# Output of a DFT surrogate for materials that may not exist

amorphous As28Sb4Te68 by ML-HSE06 (remark: a learned potential made the glass) -> predicted bandgap without tail states 1.24 eV
interface between Si$_{0.8}$La$_{0.2}$O$_{1.38}$N$_{0.35}$ and 4H-SiC by ML-r2SCAN with hybrid band edges (remark: a learned potential made the glass; this method failed a lab check) -> conduction band offset ΔE$_c$ (positive if lower in 4H-SiC) 2.25 eV
Ba2Sr3Mg4 in P-3m1 by ML-r²SCAN -> unscreened plasma frequency 2.72 eV
KSmMo$_2$O$_8$ in Pbcn, no. 60 by ML-r²SCAN -> hole mass 4.2 m₀